These calculated values have been blurred a little, so none is exact

approximate HSE06 predicts that substitutional Ti on the Hf site as a nearest neighbour of substitutional Sc on the Hf site in m-HfO2 has a -1/-2 level relative to the VBM of 4.39 eV.